Estimates only: a machine-learned model predicted what each named method would give, and no value below is a calculation or measurement. Some random noise has been added.

As for Te on O's site next to interstitial Li in MgO (Fm-3m), the association energy (energy cost of separating the pair) for neutral defects with ML-DFT-HSE06 comes out at about 0.0 eV.
If ML-DFT-HSE06 is used for the arsenic–selenium complex (As$_{Be}$–Se$_{O}$) in wurtzite BeO, the resulting E$_{b}$ for neutral pair from neutral constituents (energy released on pairing) is 0.71 eV.
When a selenium-vacancy complex (SeGe–VGe) in Ge is treated with ML-DFT-HSE06, the pairing energy (neutral pair from neutral constituents, positive = bound) is 2.3 eV.
Q: What is the ML-DFT-HSE06 binding energy (positive if they attract) (between neutral defects) for a defect pair of interstitial Cr and interstitial W (Cr_i–W_i) in zincblende SiGe (F-43m, no. 216, an ordered alloy)? A: about 0.9 eV.
For the relaxed separation work (lower of the values for leaving the impurity on the film or on the substrate) of the interface between cobalt aluminide (110) and rhombohedral MoB2-type molybdenum diboride (01-12) containing B at a dose of 1.4e15 cm^-2 (remark: this method has passed no lab check, and failed one on pairs that react), ML-r2SCAN+rVV10 yields 4.3 J/m^2.
